Surrogate-model predictions

* Pnma SrRuO3(100) on a Cmcm CaAg(001) substrate: ML-predicted r2SCAN+rVV10 work of separation per unit area 2.7 J/m²
* Sn(100) on Ti5Si3(10−10) (Mn5Si3 structure): ML-predicted r2SCAN+rVV10 (remark: this method has passed no lab check, and failed one on pairs that react) interface separation energy 2 J/m²
* I41/amd Sn(110) on a F-43m TmNiSb(110) substrate: ML-predicted r2SCAN+rVV10 (remark: this method failed a lab check: work of separation) work of separation per unit area 1.8 J/m²
* Im-3m W(110) on I4/mmm OsAl2(001): ML-predicted r2SCAN+rVV10 (remark: this method failed a lab check: work of separation) work of separation per unit area 4.1 J/m²
* Fm-3m Pd(110) on Ia-3 La2O3(110): ML-predicted r2SCAN+rVV10 (remark: this method failed a lab check: work of separation) work of separation per unit area 1.8 J/m²
* Fm-3m LaMg3(111) on P63mc GaN(10-10): ML-predicted r2SCAN+rVV10 (remark: this method failed a lab check: work of separation) work of separation per unit area 2.5 J/m²
* R-3m LiPb(10-11) on a P63/mmc Ta2GaC(0001) substrate: ML-predicted r2SCAN+rVV10 work of separation per unit area 2.7 J/m²
* Pm-3m PrHg(100) on an Im-3m W(110) substrate: ML-predicted r2SCAN+rVV10 work of separation per unit area 3.2 J/m²
* Ru(0001)–Sr-terminated SrVO3(001) interface: ML-predicted r2SCAN+rVV10 (remark: this method has passed no lab check, and failed one on pairs that react) interface separation energy 1.3 J/m²
* P6/mmm TaB2(10-11) on a Pm-3m YbHg(110) substrate: ML-predicted r2SCAN+rVV10 work of separation per unit area 2.3 J/m²
* Fm-3m NaH(100) on a Pm-3m BaSnO3(100) substrate: ML-predicted r2SCAN+rVV10 work of separation per unit area 1.4 J/m²
* In(101) on Ti-ended Ti2GaC(0001) (211 MAX structure): ML-predicted r2SCAN+rVV10 (remark: this method has passed no lab check, and failed one on pairs that react) interface separation energy 3.2 J/m²
* P4/mmm TaRu(110) on P63/mmc Re(0001): ML-predicted r2SCAN+rVV10 work of separation per unit area 5.4 J/m²
* I41/amd YSi2(001) on a P4/nmm ZrSiSe(001) substrate: ML-predicted r2SCAN+rVV10 work of separation per unit area 0.4 J/m²
* Fddd InOF(100) on a P3121 BeF2(10-11) substrate: ML-predicted r2SCAN+rVV10 work of separation per unit area 1.2 J/m²
* Pm-3m HoHg(111) on I-42d CuBS2(103): ML-predicted r2SCAN+rVV10 (remark: this method failed a lab check: work of separation) work of separation per unit area 2.4 J/m²
* Fm-3m ScAs(100) on a P63/mmc Tc(0001) substrate: ML-predicted r2SCAN+rVV10 work of separation per unit area 2.7 J/m²
* I4/mmm Pa(110) on a P42/mnm SnO2(101) substrate: ML-predicted r2SCAN+rVV10 (remark: this method failed a lab check: work of separation) work of separation per unit area 6.5 J/m²
* P-6m2 TaN(10-10) on a P63/mmc Nb2AlC(0001) substrate: ML-predicted r2SCAN+rVV10 work of separation per unit area 4.1 J/m²
* Fm-3m PbS(111) on a P63/mmc WS2(0001) substrate: ML-predicted r2SCAN+rVV10 work of separation per unit area 0.3 J/m²
* Ibam Ba2ZnAs2(010) on P42/mnm ZnF2(110): ML-predicted r2SCAN+rVV10 work of separation per unit area 0.9 J/m²
* Fm-3m LaTe(100) on Cmcm YGe(111): ML-predicted r2SCAN+rVV10 work of separation per unit area 1.3 J/m²
* P42/nmc Nb4O5(100) on a P63/mmc Nd(0001) substrate: ML-predicted r2SCAN+rVV10 work of separation per unit area 3 J/m²
* I41/amd Sn(100) on Imm2 Cu2SnTe3(010): ML-predicted r2SCAN+rVV10 work of separation per unit area 0.5 J/m²
* P63/mmc NiSb(10-10) on a Fm-3m ScB12(110) substrate: ML-predicted r2SCAN+rVV10 work of separation per unit area 1.7 J/m²
* V(110)–HfSiO4(101) interface: ML-predicted r2SCAN+rVV10 (remark: this method failed a lab check: a work of adhesion's change between two substrates) interface separation energy 2 J/m²
* P63/mmc CuAlO2(10-10) on an I-4 Cu2ZnSnS4(100) substrate: ML-predicted r2SCAN+rVV10 work of separation per unit area 0.8 J/m²
* C2/m NbTe2(10-1) on a R3m Sb2TeSe2(0001) substrate: ML-predicted r2SCAN+rVV10 (remark: this method failed a lab check: work of separation) work of separation per unit area 0.2 J/m²
* P63/mmc MoTe2(0001) on an I-42d CuBSe2(101) substrate: ML-predicted r2SCAN+rVV10 work of separation per unit area 0.4 J/m²
* Pnma YF3(010) on a Pm-3m BaZrO3(100) substrate: ML-predicted r2SCAN+rVV10 work of separation per unit area 0.7 J/m²
* I4/mcm CuAl2(101) on an I4/mmm Ca4Sb2O(001) substrate: ML-predicted r2SCAN+rVV10 (remark: this method failed a lab check: work of separation) work of separation per unit area 1 J/m²
* Fddd TiGe2(111) on R-3m CaGa2As2(10-14): ML-predicted r2SCAN+rVV10 (remark: this method failed a lab check: work of separation) work of separation per unit area 0.9 J/m²